Compound & Symmetry & System & Functional & Remark & Result \\
\hline
In$_{0.57}$W$_{0.23}$Sn$_{0.1}$Ga$_{0.1}$O$_{1.895}$ glass & - & - & ML-r2SCAN with HSE06's shift & a learned potential made the glass; this method failed a lab check & predicted Tauc gap 3.44 eV \\
Ni1 O1 Pr2 Sc1 & P4/mmm & Ni and Sc on each other's sites, charge: 0 & ML-r²SCAN & - & defect formation energy E$_{form}$ of a closely spaced antisite pair 2.84 eV \\
interface between a-Si$_{0.7}$Al$_{0.3}$O$_{1.85}$ and SiGe & - & - & ML-r2SCAN with hybrid band edges & a learned potential made the glass; this method failed a lab check & conduction band discontinuity (insulator relative to the semiconductor) 3.34 eV \\
Sr6AgAu2N & P21/c & - & ML-r²SCAN & - & shear modulus 14.1 GPa \\
Hf$_{0.45}$Ti$_{0.36}$Al$_{0.19}$O$_{1.905}$ glass & - & - & ML-r2SCAN+rVV10 & a learned potential made the glass & density 6.57 g/cm3 \\
Pnma SrHfO$_{3}$(001) deposited on P$\bar{4}$m2 InGaAs$_{2}$(100) [zincblende (110)] & - & - & ML-r2SCAN+rVV10 & this method failed a lab check & ideal work of separation 1.35 J/m² \\
ordered Na$_{0.8}$Rb$_{0.2}$F & I4/m & - & ML-r²SCAN & - & effective hole mass 6.4 m0 \\
Ba3Sc2O6 & R-3m & - & ML-r2SCAN+rVV10 & without LO-TO splitting & top zone-centre optical mode 688 cm⁻¹ \\
Cu(001) on CaF$_{2}$(110) & - & - & ML-r2SCAN+rVV10 & this method failed a lab check & ideal work of separation 0.53 J/m² \\
Ga3 Ti1(112) & I4/mmm & - & an ML model of the study of adsorption in HSE06+D4 (starting from r2SCAN's structures) & - & HSE06-D4 E$_{ad}$ of Cl -1.63 eV \\
Ga5 La3 O14 V1 & P321 & - & ML-r²SCAN & - & lattice contribution to the thermal conductivity at 300 K (directional average, single isotope per element, r2SCAN + BTE) 1.39 W m⁻¹ K⁻¹ \\
S5 Sn1 Y2 & Imm2 & $\mathrm{Al_{Y}}$ & ML-r2SCAN with HSE06 band edges & further charges may be stable & (0/1+) charge transition level above the VBM 0.40 eV \\
DyGaGe & Pnma & - & ML-r²SCAN & - & formation energy -0.73 eV atom⁻¹ \\
Mg2 Ni3 Sn2 & P$\bar{4}$m2 & - & ML-r²SCAN & - & intrinsic resistivity at 300 K 11.4 μΩ cm \\
Ag3 K3 P2 & R$\bar{3}$m & - & ML-r2SCAN+rVV10 & - & effective hole mass 1.03 m0 \\
Cs1 O8 Ta1 V2 & C2/c & - & ML-r²SCAN & - & m$_{e}$* 1.70 m0 \\
B1 Ga2 N3 & Cmc2$_{1}$ & temperature: 300 & ML-r²SCAN & - & lattice contribution to the thermal conductivity at 300 K (directional average, single isotope per element, r2SCAN + BTE) 64 W m⁻¹ K⁻¹ \\
Ag2 Be1 S4 Si1 & I$\bar{4}$ & $\mathrm{H_{i}}$ & an ML model of the study of a defect (r2SCAN, against HSE06's band edges) & further charges may be stable & ΔH$_{f}$ of the defect at E$_{F}$ = E$_{VBM}$ + E$_{g}$/2 in its most favorable growth limit 1.98 eV \\
Ba1 Cd3 Se4 & I$\bar{4}$2m & neutral $\mathrm{Va_{Se}}$, under selenium-rich conditions & ML-r2SCAN+rVV10 & - & defect formation enthalpy ΔH$_{f}$ 2.68 eV \\
O4 Pa1 U1 & I4$_{1}$/amd & - & ML-r2SCAN+U & - & m$_{e}$* 3.1 m0 \\
Pt1 S2 Sr1 & Cmcm & $\mathrm{Va_{S}}$ & ML-DD-RSH-CAM & further charges may be stable & (0/1+) charge transition level above the VBM 0.73 eV \\
CoTi(PO4)2 & P-1 & - & ML-r2SCAN+U+rVV10 & - & m$_{e}$* 16.8 m0 \\
Ta3Nb3Au2 & P6/mmm & - & ML-r²SCAN & - & intrinsic resistivity at 300 K 91 μΩ cm \\
Ir(001) on Na$_{2}$O(111) & - & - & ML-r2SCAN+rVV10 & this method failed a lab check & ideal work of separation 0.84 J/m² \\
Ge$_{0.11}$Si$_{0.08}$Sb$_{0.2}$Se$_{0.61}$ glass & - & - & ML-HSE06 & a learned potential made the glass & predicted band gap excluding tail states 2.24 eV \\
β-Ga$_{2}$O$_{3}$/β-(Al$_{x}$Ga$_{1-x}$)$_{2}$O$_{3}$ (x = 0.125) heterojunction, coherently strained to (001)-oriented β-Al$_{1.25}$In$_{0.5}$Ga$_{0.25}$O$_{3}$ & - & - & an ML model of a dielectric-dependent hybrid + SOC & this method failed a lab check & valence band discontinuity ΔE$_{v}$ (positive if higher in the first layer) -0.01 eV \\
C3 Ga2 Ge1 Sr2 Zr6 & R$\bar{3}$m & - & ML-r²SCAN & - & K$_{0}$ 94 GPa \\
Fe1 N3 Sr3 & Cmcm & - & ML-r²SCAN & without LO-TO splitting & top zone-centre optical mode 706 cm⁻¹ \\
Au8 In1 Zn2 & Immm & - & ML-r²SCAN & - & plasma frequency 6.66 eV \\
B1 Be1 Sc1 & P6$_{3}$/mmc & - & ML-PBEsol & - & intrinsic resistivity at 300 K 18.0 μΩ cm \\
Ge$_{0.68}$Ga$_{0.32}$O$_{1.84}$ glass & - & - & ML-r²SCAN & a learned potential made the glass & static dielectric constant 7.6 \\
O10 Pa3 Sn3 & Imm2 & neutral $\mathrm{Va_{O}}$, under oxygen-rich conditions & ML-r²SCAN & - & defect formation enthalpy ΔH$_{f}$ 4.73 eV \\